Values estimated by a neural network (not calculations).

trigonal Mo₃Al₄B₂ (No. 164)
functional: ML-r²SCAN
total magnetic moment per atom: 0.00 μB/atom